Estimated by a model fitted to DFT

Formula  Symmetry  System  Functional  Remark  Result
C54 TiSi2  -  vacancy-assisted La on Si sites (with V_Si)  surrogate r2SCAN  -  hopping barrier for long-range diffusion 1.94 eV
2H-AlN  -  extra, interstitial N atom beside Ca at an Al site  ML-predicted HSE06  shallow levels aren't counted  energy of the -2/-4 transition above the valence band top 5.32 eV
cubic diamond (C)  -  substitutional S on the C sublattice next to a N interstitial  ML-estimated HSE06  -  binding energy (positive if they attract) (Fermi level at the valence band's top) -0.37 eV
zinc-blende GaSb  F-43m  complex of Ge substituting for Ga and Te in place of one Sb atom  estimated HSE06  shallow levels aren't counted  position of the +2/0 level above the VBM 0.53 eV